{"compound": "Ta3Bi/amorphous ZrO2 interface", "method": "ML-r²SCAN", "remark": "a learned potential made the glass", "unrelaxed W_ad [J/m^2]": 0.85}
{"compound": "MoZr/amorphous HfO2 interface, with 4.5 interfacial O atoms per nm²", "method": "ML-r²SCAN", "remark": "a learned potential made the glass", "unrelaxed W_ad [J/m^2]": 3.54}
{"compound": "Rh3N/amorphous HfSiO4 interface", "method": "ML-r²SCAN", "remark": "a learned potential made the glass", "unrelaxed W_ad [J/m^2]": 0.92}
{"compound": "InZr/amorphous SiO2 interface", "method": "ML-r²SCAN", "remark": "a learned potential made the glass", "unrelaxed W_ad [J/m^2]": 0.45}